CsIn2AcI6 [R3] was studied in ML-r²SCAN+rVV10, where its widest phonon gap equals 15 cm-1. SrGe3S4 [Pm, #6] was studied in ML-r²SCAN+rVV10, where its widest phonon gap equals 19 cm-1. GePbOS2 [P4/nmm] was studied in ML-r²SCAN+rVV10, where its widest phonon gap equals 100 cm-1. Within ML-DFT-r2SCAN, TiFeTaGa [F-43m] is found to have a widest phonon gap of 6 cm-1. Ge3WO6 [R-3] was studied in ML-r²SCAN+U, where its widest phonon gap equals 45 cm-1. Na2Sr4Nb10I15O5 [P-1] was studied in ML-DFT-r2SCAN, where its widest phonon gap equals 156 cm-1. Within ML-DFT-r2SCAN, Ra2HfO4 [I4/mmm] is found to have a widest phonon gap of 33 cm-1. InCr(BAu4)Au2 [P1] was studied in ML-r²SCAN+U, where its widest phonon gap equals 170 cm-1. VNi [P213, #198] was studied in ML-DFT-r2SCAN, where its widest phonon gap equals 8 cm-1. Nd2SnTe5 [Pbam] was studied in ML-DFT-r2SCAN, where its widest phonon gap equals 0 cm-1. Within ML-r²SCAN+rVV10, Bi2SrRaFr2 [P-4m2, #115] is found to have a widest phonon gap of 6 cm-1. LuHoO3 [R-3, #148] was studied in ML-r²SCAN+rVV10, where its widest phonon gap equals 27 cm-1. Within ML-DFT-r2SCAN, beta-calcium pentafluoroaluminate is found to have a widest phonon gap of 22 cm-1. Au2Te3Se [P-1, #2] was studied in ML-r²SCAN+rVV10, where its widest phonon gap equals 9 cm-1. Within ML-r²SCAN+rVV10, PtBa6O5 [C2/m, #12] is found to have a widest phonon gap of 8 cm-1. WMn3O6 [R-3, #148] was studied in ML-r²SCAN+U, where its widest phonon gap equals 71 cm-1. Cs2C3HO3N3·2H2O [Imm2, #44] was studied in ML-DFT-r2SCAN, where its widest phonon gap equals 1287 cm-1. Within ML-r²SCAN+rVV10, C4H14F2N2O10P2Np2 [P-1, #2] is found to have a widest phonon gap of 1368 cm-1. Within ML-DFT-r2SCAN, PtCuSe3 [C2/m, #12] is found to have a widest phonon gap of 6 cm-1. Within ML-DFT-r2SCAN, Cr4GaAgSe8 [F-43m, #216] is found to have a widest phonon gap of 8 cm-1. Within ML-DFT-r2SCAN, chalcocyanite (copper(II) sulfate) is found to have a widest phonon gap of 259 cm-1. Within ML-r²SCAN+rVV10, ZnKSb [P4/nmm, #129] is found to have a widest phonon gap of 1 cm-1. Within ML-r²SCAN+rVV10, Nb2PtS6 [C2/m, #12] is found to have a widest phonon gap of 3 cm-1. AlFrTe2 [P21, #4] was studied in ML-r²SCAN+rVV10, where its widest phonon gap equals 102 cm-1.